Formula & Symmetry & Method & Remark & Result \\
\hline
Ta$_{3}$YO$_{9}$ & P1 & ML-DFT-r2SCAN & without LO-TO splitting & top optical phonon 931 cm⁻¹ \\
Si$_{0.125}$Ge$_{0.75}$Sn$_{0.125}$/Ga$_{0.375}$In$_{0.625}$P heterojunction, coherently strained to (001)-oriented Ge & - & ML-HSE06+SOC & this method failed a lab check & hole barrier from the first layer into the second 1.07 eV \\